Estimates from a network trained on simulations for possibly hypothetical materials:

Compound & Symmetry & Theory & Cohesion energy [eV per atom] \\
\hline
ordered K0.75Rb0.25Sc3Te3Se & P-3m1 & ML-r2SCAN+rVV10 & 4.50 \\
YSc2Ag2 & R-3m & ML-r2SCAN & 3.71 \\
BaAuPdGa2 & I-4m2 & ML-r2SCAN & 3.69 \\
NaW3Si6 & P4/mmm & ML-r2SCAN & 5.44 \\
Ba2Li3CaNp2UN9 & Cmcm & ML-r2SCAN & 5.03 \\
Mn3Sn & P4/mmm & ML-r2SCAN & 3.29 \\
Sc3Ge & P42/n & ML-r2SCAN+rVV10 & 4.79 \\
Ca2NbSbO7 & Imma & ML-r2SCAN & 5.82 \\
ScTaS2 & P63/mmc & ML-r2SCAN & 6.02 \\
CaAu5Zn2 & Immm & ML-r2SCAN & 3.12 \\
SrGaLi3 & I4mm & ML-r2SCAN & 2.08 \\
InPt5P3 & Cmcm & ML-r2SCAN & 5.01 \\